These calculated values have been blurred a little, so none is exact

We ran approximate HSE06 on Li in place of one Zn atom in InGaZnO4 (P2/m) (an ordered alloy) and found that its position of the 0/-1 level above the VBM is 0.88 eV.
When the nearest-neighbour configuration of Al substituting for Zr and one N atom in place of a host O atom in monoclinic ZrO2 is calculated with approximate HSE06 (remark: Al_Zr–N_O(+4) has rearranged away from the named sites), the +4/+3 level, VBM-referenced is 0.71 eV.
When the Mg_Sc substitutional defect as a nearest neighbour of a single Mg atom replacing Sc in bixbyite Sc2O3 is calculated with approximate HSE06, the location of ε(0/-2) above the valence band edge is 1.37 eV.
We ran approximate HSE06 on a nearest-neighbor pair of an extra, interstitial hydrogen atom and a tantalum atom occupying a hafnium site in polar orthorhombic HfO2 (Pca21) (remark: some electrons of Ta_Hf–H_i(-5) may be the host's own; some electrons of Ta_Hf–H_i(-6) may be the host's own; Ta_Hf–H_i(-6) may not be converged) and found that its E(-5/-6) − E_VBM is 6.03 eV.